MgTi6O12 in C2/m was studied in ML-r2SCAN meta-GGA, where its enthalpy of formation equals -3.25 eV per atom. Within ML-r2SCAN meta-GGA, non-crystalline silicon magnesium titanium oxide (Si₀.₇₄Mg₀.₁₄Ti₀.₁₂O₁.₈₆) (remark: a learned potential made the glass) is found to have a predicted band gap including tail states of 3.16 eV. Within ML-r2SCAN with HSE06 band edges, In_Cd in monoclinic Cu₂CdSiSeS₃ in #8 (remark: further charges may be stable) is found to have a (+/0) charge transition level above the VBM of 1.63 eV. Within ML-r2SCAN meta-GGA, a neutral Ti vacancy in Ti6AlSi in P-6m2 (Ti-rich) is found to have a defect formation energy of 1.84 eV. Within ML-r2SCAN+rVV10, the (0001) surface of CrNb3Se6 in P6322 is found to have a vacuum work function of 4.10 eV. Within ML-r2SCAN meta-GGA, monoclinic LaRhGa₂ in #11 is found to have a predicted energy band gap of 0.00 eV. Within ML-r2SCAN+rVV10, non-crystalline Hf-Zr-Si-O (cation ratio Hf:Zr:Si = 71:16:13) (remark: a learned potential made the glass) is found to have a ΔE_form of -3.62 eV per atom. Within ML-r2SCAN meta-GGA, Ni2Sn3S3 in R-3 is found to have a predicted energy band gap of 0.00 eV. Within ML-r2SCAN meta-GGA, a Rh₂Sn/N-terminated diamond (100) stack is found to have an interface energy of 4.08 J/m². Within ML-r2SCAN with HSE06 band edges, Fe_Se in cubic ordered ZnSe₀.₈₇₅S₀.₁₂₅ in #216 (remark: further charges may be stable) is found to have a (0/−) charge transition level above the VBM of 1.80 eV. A (010) slab of orthorhombic PbReO₄I in #31 (from the bulk band edges) was studied in ML-r2SCAN meta-GGA, where its ionization energy equals 6.88 eV. Within ML-r2SCAN meta-GGA, LaSr deposited on a-ZrO₂, interfacial oxygen 4.5 nm⁻² (remark: a learned potential made the glass; this method failed a lab check) is found to have an EWF of 3.49 eV. Ti2Sc in C2/m was studied in ML-r2SCAN meta-GGA, where its unscreened plasma frequency equals 2.22 eV. non-crystalline SiN₁.₁₂₈ (2.981 g/cc) was studied in ML-r2SCAN+rVV10 (remark: a learned potential made the glass), where its tensile modulus equals 264 GPa. cubic KEuSb₂O₆ in #225 was studied in ML-r2SCAN+rVV10, where its enthalpy of formation equals -2.07 eV per atom. S vacancy in Ag2In2Te3S in C2 was studied in ML-DD-RSH-CAM (remark: further charges may be stable), where its (0/−) charge transition level above the VBM equals 1.15 eV. monoclinic CaBiSe₂Br in #12 was studied in ML-r2SCAN+rVV10, where its enthalpy of formation equals -1.36 eV per atom. Within ML-r2SCAN meta-GGA, tetragonal CaMg₂Si₂ in #123 is found to have a shear elastic modulus of 41.9 GPa. monoclinic Mg₂PtMnO₆ in #14 was studied in ML-r2SCAN meta-GGA, where its predicted energy band gap equals 1.20 eV. the Hg₀.₁₂₅Cd₀.₈₇₅S/In₀.₅₆₂₅Al₀.₀₆₂₅Ga₀.₃₇₅As heterojunction on a (001) InP substrate was studied in ML-HSE06 + spin-orbit coupling (remark: this method failed a lab check), where its conduction band offset Ec(second layer) − Ec(first layer) equals 0.07 eV. Within ML-r2SCAN+rVV10 with HSE06 band edges, the Cmc2₁ strontium bismuth tantalate (110)/P4₂/mnm tin dioxide (100) interface, fit 2 is found to have a valence band offset Ev(film) − Ev(substrate) of 0.66 eV. amorphous Si94Ni6 oxide was studied in ML-r2SCAN meta-GGA (remark: a learned potential made the glass), where its predicted band gap including tail states equals 4.71 eV. A (112̄0) slab of hexagonal Bi₂PH₁₄Cl₇ in #186 (from the bulk band edges) was studied in ML-r2SCAN+rVV10, where its ionization energy equals 6.96 eV. Within ML-r2SCAN meta-GGA, triclinic Ca₂Cu₇As₂Ir₄O₂₂ in #2 is found to have a predicted energy band gap of 0.00 eV.